At the ML model of a dielectric-dependent hybrid + SOC level, LaScO3/LaSc0.75Lu0.25O3 on NdGaO3(001) (remark: this method failed a lab check) shows a hole barrier from the first layer into the second of -0.27 eV. According to an ML model of a dielectric-dependent hybrid + SOC, Ba<sub>0.5</sub>Ca<sub>0.5</sub>Zr<sub>0.75</sub>Sn<sub>0.25</sub>O<sub>3</sub>/LaInO<sub>3</sub>, (001) orientation, at the in-plane lattice constant of SrTiO<sub>3</sub> (remark: this method failed a lab check) has a hole barrier from the first layer into the second of -0.75 eV. At the ML model of a dielectric-dependent hybrid + SOC level, AgNbO<sub>3</sub>/KNbO<sub>3</sub>, (001) orientation, at the in-plane lattice constant of LaAl<sub>0.25</sub>Sc<sub>0.75</sub>O<sub>3</sub> (remark: this method failed a lab check) shows a hole barrier from the first layer into the second of 0.63 eV. According to an ML model of a dielectric-dependent hybrid + SOC, NaTa0.25Sb0.75O3/LaAl0.75Sc0.25O3 on KTaO3(001) (remark: this method failed a lab check) has a hole barrier from the first layer into the second of -0.54 eV. At the ML model of a dielectric-dependent hybrid + SOC level, LaInO<sub>3</sub>/BaTiO<sub>3</sub>, (001) orientation, at the in-plane lattice constant of LaInO<sub>3</sub> (remark: this method failed a lab check) shows a hole barrier from the first layer into the second of -0.27 eV. At the ML model of a dielectric-dependent hybrid + SOC level, PbTiO3/PbZr0.25Ti0.75O3 on KTaO3(001) (remark: this method failed a lab check) shows a hole barrier from the first layer into the second of 0.11 eV. According to an ML model of a dielectric-dependent hybrid + SOC, LaScO<sub>3</sub>/SrZr<sub>x</sub>Hf<sub>1−x</sub>O<sub>3</sub> (x = 0.25), (001) orientation, at the in-plane lattice constant of PbZr<sub>0.75</sub>Ti<sub>0.25</sub>O<sub>3</sub> (remark: this method failed a lab check) has a hole barrier from the first layer into the second of 0.54 eV. According to an ML model of a dielectric-dependent hybrid + SOC, BaTi<sub>x</sub>Ge<sub>1−x</sub>O<sub>3</sub> (x = 0.5)/KTaO<sub>3</sub>, (001) orientation, at the in-plane lattice constant of SrZr<sub>0.5</sub>Sn<sub>0.5</sub>O<sub>3</sub> (remark: this method failed a lab check) has a hole barrier from the first layer into the second of 0.19 eV. According to an ML model of a dielectric-dependent hybrid + SOC, β-(In<sub>x</sub>Ga<sub>1−x</sub>)<sub>2</sub>O<sub>3</sub> (x = 0.25)/β-(In<sub>x</sub>Ga<sub>1−x</sub>)<sub>2</sub>O<sub>3</sub> (x = 0.125), (010) orientation, at the in-plane lattice constant of β-In<sub>0.25</sub>Ga<sub>1.75</sub>O<sub>3</sub> (remark: this method failed a lab check) has a hole barrier from the first layer into the second of 0.05 eV. At the ML model of a dielectric-dependent hybrid + SOC level, β-Al0.75Ga1.25O3/β-Al1.5Ga0.5O3 on β-Al1.25In0.25Ga0.5O3(001) (remark: this method failed a lab check) shows a hole barrier from the first layer into the second of 0.23 eV. At the ML model of a dielectric-dependent hybrid + SOC level, β-(Al<sub>x</sub>Ga<sub>1−x</sub>)<sub>2</sub>O<sub>3</sub> (x = 0.375)/β-AlIn<sub>x</sub>Ga<sub>1−x</sub>O<sub>3</sub> (x = 0.5), (−201) orientation, at the in-plane lattice constant of β-AlIn<sub>0.25</sub>Ga<sub>0.75</sub>O<sub>3</sub> (remark: this method failed a lab check) shows a hole barrier from the first layer into the second of -0.37 eV. At the ML model of a dielectric-dependent hybrid + SOC level, β-AlGaO<sub>3</sub>/β-Sc<sub>2</sub>O<sub>3</sub>, (010) orientation, at the in-plane lattice constant of β-Al<sub>1.5</sub>Ga<sub>0.5</sub>O<sub>3</sub> (remark: this method failed a lab check) shows a hole barrier from the first layer into the second of -0.16 eV. According to an ML model of a dielectric-dependent hybrid + SOC, KTaO<sub>3</sub>/KTa<sub>x</sub>Nb<sub>1−x</sub>O<sub>3</sub> (x = 0.25), (001) orientation, at the in-plane lattice constant of KTa<sub>0.25</sub>Nb<sub>0.75</sub>O<sub>3</sub> (remark: this method failed a lab check) has a hole barrier from the first layer into the second of -0.16 eV. According to an ML model of a dielectric-dependent hybrid + SOC, β-In2O3/β-Al1.5In0.25Ga0.25O3 on β-Ga2O3(001) (remark: this method failed a lab check) has a hole barrier from the first layer into the second of 0.71 eV. According to an ML model of a dielectric-dependent hybrid + SOC, PbZr<sub>x</sub>Ge<sub>1−x</sub>O<sub>3</sub> (x = 0.25)/LaScO<sub>3</sub>, (001) orientation, at the in-plane lattice constant of PbHfO<sub>3</sub> (remark: this method failed a lab check) has a hole barrier from the first layer into the second of 0.76 eV. According to an ML model of a dielectric-dependent hybrid + SOC, β-In0.25Ga1.75O3/β-AlIn0.25Ga0.75O3 on β-Al1.25Ga0.75O3(001) (remark: this method failed a lab check) has a hole barrier from the first layer into the second of 0.16 eV. According to an ML model of a dielectric-dependent hybrid + SOC, β-In0.5Ga1.5O3/β-Al0.25Ga1.75O3 on β-Al0.5In0.25Ga1.25O3(−201) (remark: this method failed a lab check) has a hole barrier from the first layer into the second of 0.28 eV. According to an ML model of a dielectric-dependent hybrid + SOC, NaTa<sub>x</sub>Nb<sub>1−x</sub>O<sub>3</sub> (x = 0.5)/BaGeO<sub>3</sub>, (001) orientation, at the in-plane lattice constant of PbTiO<sub>3</sub> (remark: this method failed a lab check) has a hole barrier from the first layer into the second of -0.29 eV. According to an ML model of a dielectric-dependent hybrid + SOC, β-Al<sub>0.5</sub>In<sub>0.25</sub>Ga<sub>1.25</sub>O<sub>3</sub>/β-AlIn<sub>x</sub>Ga<sub>1−x</sub>O<sub>3</sub> (x = 0.25), (001) orientation, at the in-plane lattice constant of β-AlIn<sub>0.25</sub>Ga<sub>0.75</sub>O<sub>3</sub> (remark: this method failed a lab check) has a hole barrier from the first layer into the second of 0.21 eV. At the ML model of a dielectric-dependent hybrid + SOC level, β-Ga<sub>2</sub>O<sub>3</sub>/β-AlIn<sub>x</sub>Ga<sub>1−x</sub>O<sub>3</sub> (x = 0.25), (001) orientation, at the in-plane lattice constant of β-Al<sub>0.75</sub>Ga<sub>1.25</sub>O<sub>3</sub> (remark: this method failed a lab check) shows a hole barrier from the first layer into the second of 0.10 eV. According to an ML model of a dielectric-dependent hybrid + SOC, KNb0.5Sb0.5O3/LaScO3 on SrZrO3(001) (remark: this method failed a lab check) has a hole barrier from the first layer into the second of -0.08 eV. According to an ML model of a dielectric-dependent hybrid + SOC, La0.5Bi0.5Al0.5Sc0.5O3/Y0.5Bi0.5ScO3 on BiScO3(001) (remark: this method failed a lab check) has a hole barrier from the first layer into the second of -0.39 eV. At the ML model of a dielectric-dependent hybrid + SOC level, NaSbO<sub>3</sub>/LaAl<sub>x</sub>Sc<sub>1−x</sub>O<sub>3</sub> (x = 0.25), (001) orientation, at the in-plane lattice constant of KTaO<sub>3</sub> (remark: this method failed a lab check) shows a hole barrier from the first layer into the second of -0.64 eV. At the ML model of a dielectric-dependent hybrid + SOC level, KTa<sub>x</sub>Sb<sub>1−x</sub>O<sub>3</sub> (x = 0.5)/PbSn<sub>x</sub>Ti<sub>1−x</sub>O<sub>3</sub> (x = 0.25), (001) orientation, at the in-plane lattice constant of SrGeO<sub>3</sub> (remark: this method failed a lab check) shows a hole barrier from the first layer into the second of -1.73 eV. According to an ML model of a dielectric-dependent hybrid + SOC, La<sub>x</sub>Y<sub>1−x</sub>InO<sub>3</sub> (x = 0.5)/KNb<sub>x</sub>Sb<sub>1−x</sub>O<sub>3</sub> (x = 0.5), (001) orientation, at the in-plane lattice constant of PbHfO<sub>3</sub> (remark: this method failed a lab check) has a hole barrier from the first layer into the second of 0.20 eV. According to an ML model of a dielectric-dependent hybrid + SOC, PbZr<sub>x</sub>Sn<sub>1−x</sub>O<sub>3</sub> (x = 0.5)/PbSnO<sub>3</sub>, (001) orientation, at the in-plane lattice constant of SrSn<sub>0.75</sub>Ti<sub>0.25</sub>O<sub>3</sub> (remark: this method failed a lab check) has a hole barrier from the first layer into the second of 0.14 eV. According to an ML model of a dielectric-dependent hybrid + SOC, BaTiO<sub>3</sub>/K<sub>x</sub>Ag<sub>1−x</sub>SbO<sub>3</sub> (x = 0.5), (001) orientation, at the in-plane lattice constant of NaSbO<sub>3</sub> (remark: this method failed a lab check) has a hole barrier from the first layer into the second of -0.13 eV. According to an ML model of a dielectric-dependent hybrid + SOC, β-Al<sub>0.25</sub>In<sub>0.5</sub>Ga<sub>1.25</sub>O<sub>3</sub>/β-(In<sub>x</sub>Ga<sub>1−x</sub>)<sub>2</sub>O<sub>3</sub> (x = 0.125), (010) orientation, at the in-plane lattice constant of β-Al<sub>0.75</sub>Ga<sub>1.25</sub>O<sub>3</sub> (remark: this method failed a lab check) has a hole barrier from the first layer into the second of 0.20 eV. According to an ML model of a dielectric-dependent hybrid + SOC, β-(In<sub>x</sub>Ga<sub>1−x</sub>)<sub>2</sub>O<sub>3</sub> (x = 0.125)/β-(Al<sub>x</sub>Ga<sub>1−x</sub>)<sub>2</sub>O<sub>3</sub> (x = 0.375), (010) orientation, at the in-plane lattice constant of β-AlGaO<sub>3</sub> (remark: this method failed a lab check) has a hole barrier from the first layer into the second of 0.00 eV. According to an ML model of a dielectric-dependent hybrid + SOC, La<sub>0.5</sub>Y<sub>0.5</sub>Al<sub>0.75</sub>Sc<sub>0.25</sub>O<sub>3</sub>/BaTiO<sub>3</sub>, (001) orientation, at the in-plane lattice constant of Sr<sub>0.5</sub>Pb<sub>0.5</sub>Ti<sub>0.75</sub>Ge<sub>0.25</sub>O<sub>3</sub> (remark: this method failed a lab check) has a hole barrier from the first layer into the second of -0.38 eV. At the ML model of a dielectric-dependent hybrid + SOC level, SrZr<sub>x</sub>Sn<sub>1−x</sub>O<sub>3</sub> (x = 0.75)/KTa<sub>x</sub>Sb<sub>1−x</sub>O<sub>3</sub> (x = 0.75), (001) orientation, at the in-plane lattice constant of PbTiO<sub>3</sub> (remark: this method failed a lab check) shows a hole barrier from the first layer into the second of 0.02 eV. According to an ML model of a dielectric-dependent hybrid + SOC, β-Al1.25Ga0.75O3/β-Al1.5In0.5O3 on β-Al1.25In0.5Ga0.25O3(010) (remark: this method failed a lab check) has a hole barrier from the first layer into the second of 0.20 eV.